Task: estimate the ML-r2SCAN+U and HSE06 result for zinc metavanadate (ZnV$_{2}$O$_{6}$) [Pbcn, #60].
Answer: electronic permittivity 5.83

Task: estimate the ML-r2SCAN and HSE06 result for Ga$_{2}$U$_{3}$O$_{12}$ [P-42$_{1}$m, #113].
Answer: electronic permittivity 4.06